Estimated by a model fitted to DFT

Q: What does estimated r2SCAN+rVV10 give for cubic CoSi(111) on top of hexagonal Tm(0001)?
A: The separation work is 4.44 J/m².

Task: estimate the estimated r2SCAN+rVV10 result for trigonal Ge₂Sb₂Te₅(0001) on top of rhombohedral Fe₂O₃(0001).
Answer: separation work 0.53 J/m²

Q: What does estimated r2SCAN+rVV10 give for rhombohedral Ni₃S₂(101̄1) on top of cubic KCl(100) (remark: this method failed a lab check: work of separation)?
A: The separation work is 0.32 J/m².

Q: What does estimated r2SCAN+rVV10 give for cubic Cu₃Au(100) on top of monoclinic TaSb₂(101̄)?
A: The separation work is 2.01 J/m².

Q: What does estimated r2SCAN+rVV10 give for rock-salt TbTe(100) on top of TiSi₂(001) [Cmcm]?
A: The separation work is 1.24 J/m².

Q: What does estimated r2SCAN+rVV10 give for cubic Nb₃Sn(111) on top of α-Ga(100)?
A: The separation work is 3.26 J/m².

Q: What does estimated r2SCAN+rVV10 give for Pnma PtSi(011) on P63/mmc Hf2S(0001)?
A: The separation work is 4.38 J/m².

Task: estimate the estimated r2SCAN+rVV10 result for hexagonal CuS(0001) on top of δ-NbN(100).
Answer: separation work 1.77 J/m²

Q: What does estimated r2SCAN+rVV10 give for tetragonal FePt(101) on top of Cu3Au-type PaIr₃(110)?
A: The separation work is 3.95 J/m².

Q: What does estimated r2SCAN+rVV10 give for Pt(001) on MoN(10−11) (δ-MoN structure) (remark: this method has passed no lab check, and failed one on pairs that react)?
A: The ideal work of separation (W_sep) is 3.66 J/m².

Task: estimate the estimated r2SCAN+rVV10 result for R-3c Ti2O3(11-20) on F-43m ZrCoBi(110) (remark: this method failed a lab check: work of separation).
Answer: separation work 1.63 J/m²

Task: estimate the estimated r2SCAN+rVV10 result for Cr(110) on a ReB₂(112̄0) substrate (remark: this method has passed no lab check, and failed one on pairs that react).
Answer: ideal work of separation (W_sep) 4.88 J/m²

Q: What does estimated r2SCAN+rVV10 give for L12 NbRh₃(110) on top of half-Heusler NdPdBi(110) (remark: this method failed a lab check: work of separation)?
A: The separation work is 3.04 J/m².

Task: estimate the estimated r2SCAN+rVV10 result for cubic HoTe(100) on top of orthorhombic Sr₃As₄(110) (remark: this method failed a lab check: work of separation).
Answer: separation work 0.89 J/m²

Q: What does estimated r2SCAN+rVV10 give for cubic Sc₃InN(100) on top of rhombohedral Ti₈C₅(0001)?
A: The separation work is 3.49 J/m².

Q: What does estimated r2SCAN+rVV10 give for Pm-3m ThRh3(110) on Fd-3m ZnGa2O4(110) (remark: this method failed a lab check: work of separation)?
A: The separation work is 3.11 J/m².

Task: estimate the estimated r2SCAN+rVV10 result for rock-salt NdTe(100) on top of tetragonal PdHg(101).
Answer: separation work 1.48 J/m²

Task: estimate the estimated r2SCAN+rVV10 result for Cu(001) on a CoO-ended PtCoO₂(011̄1) substrate (remark: this method has passed no lab check, and failed one on pairs that react).
Answer: ideal work of separation (W_sep) 2.31 J/m²

Task: estimate the estimated r2SCAN+rVV10 result for cubic RbBr(110) on top of trigonal GaAsO₄(011̄2).
Answer: separation work 0.68 J/m²

Task: estimate the estimated r2SCAN+rVV10 result for Cmcm TiSi2(001) on I-42d CdSiAs2(110) (remark: this method failed a lab check: work of separation).
Answer: separation work 1.31 J/m²

Q: What does estimated r2SCAN+rVV10 give for hexagonal Zr₅Al₃C(101̄0) on top of tetragonal CdGeAs₂(110) (remark: this method failed a lab check: work of separation)?
A: The separation work is 2.34 J/m².

Task: estimate the estimated r2SCAN+rVV10 result for Rh(001) on a N-ended Ta₂N(112̄1) substrate (remark: this method has passed no lab check, and failed one on pairs that react).
Answer: ideal work of separation (W_sep) 3.82 J/m²

Task: estimate the estimated r2SCAN+rVV10 result for tetragonal TaO₂(101) on top of rhombohedral Bi(0001).
Answer: separation work 0.64 J/m²

Task: estimate the estimated r2SCAN+rVV10 result for orthorhombic Al₄CO₄(110) on top of rhombohedral MgTiO₃(0001).
Answer: separation work 1.75 J/m²